# Estimates from a network trained on simulations for materials that may not exist

We ran ML-r²SCAN+rVV10 on Cd and Zn on each other's sites in ZnCd3Te4 (space group P-43m) (charge: 0) and found that its energy to exchange two nearby atoms is -0.05 eV.
We ran ML-r2SCAN on Cu and Si on each other's sites in Al2Cu8Si (space group C2/m) (charge: 0) and found that its energy to exchange two nearby atoms is 0.08 eV.
When C and N on each other's sites in Ge8CN7 (space group Fm-3m) (charge: 0) is calculated with ML-r2SCAN, the energy to exchange two nearby atoms is -0.12 eV.
When Au and Ni on each other's sites in AuNi2 (space group P-1) (charge: 0) is calculated with ML-r2SCAN, the energy to exchange two nearby atoms is 0.11 eV.
When Ba and Sn on each other's sites in BaSnV2O8 (space group C2/m) (charge: 0) is calculated with ML-r2SCAN, the energy to exchange two nearby atoms is 4.93 eV.
We ran ML-r2SCAN on Si and Pt on each other's sites in PtSi (space group Cmcm) (charge: 0) and found that its energy to exchange two nearby atoms is 2.23 eV.
We ran ML-r2SCAN on Cu and Ca on each other's sites in Ca3Cu2O5 (space group Immm) (charge: 0) and found that its energy to exchange two nearby atoms is 2.48 eV.
When Te and Se on each other's sites in Si2SeTe3 (space group Cm) (charge: 0) is calculated with ML-r²SCAN+rVV10, the energy to exchange two nearby atoms is 0.01 eV.
When Zn and Sn on each other's sites in Zn16Sn15TeO48 (space group P1) (charge: 0) is calculated with ML-r2SCAN, the energy to exchange two nearby atoms is -0.15 eV.
We ran ML-r²SCAN+U on Sr and Co on each other's sites in CoSr2B6O12 (space group R-3) (charge: 0) and found that its energy to exchange two nearby atoms is 1.93 eV.
When H and C on each other's sites in C2H10GaN (space group P-3) (charge: 0) is calculated with ML-r2SCAN, the energy to exchange two nearby atoms is 1.04 eV.
We ran ML-r2SCAN on Si and Ge on each other's sites in Ge5Si (space group Cmmm) (charge: 0) and found that its energy to exchange two nearby atoms is -0.06 eV.